Surrogate-model predictions

## zinc-blende gallium(III) phosphide, Be–C complex (Be_Ga–C_P)
ML-hybrid DFT (HSE06) results
complex binding energy (Be_Ga⁻ + C_P⁻ + 3 h⁺ -> (Be_Ga-C_P)⁺, positive = bound): -0.38 eV